# A fitted model's guesses for possibly hypothetical materials

When MgTlI3(011) (Pnma) is calculated with ML-r²SCAN, the E_vac − E_VBM is 6.09 eV. We ran ML-r²SCAN on LiSi2B(201) (P4_2/nmc) and found that its E_vac − E_VBM is 3.85 eV. We ran ML-r²SCAN on Sn3Ni2Sb2O13(2-11) (P-1) and found that its E_vac − E_VBM is 6.74 eV. When Zn5TeSe4(11-20) (R3m) is calculated with ML-r2SCAN+rVV10, the E_vac − E_VBM is 5.57 eV. We ran ML-r2SCAN+rVV10 on TaH5C8O5(10-1) (P1) and found that its E_vac − E_VBM is 6.24 eV. When the (170) surface of Lu2ZrO5 (Cmcm) is calculated with ML-r²SCAN, the E_vac − E_VBM is 5.90 eV. We ran ML-r²SCAN on Sr3Ca3GeTi5O18(011) (P2_1/m) and found that its E_vac − E_VBM is 5.90 eV. We ran ML-r²SCAN on KCl(100) (Pm-3m) and found that its E_vac − E_VBM is 6.23 eV.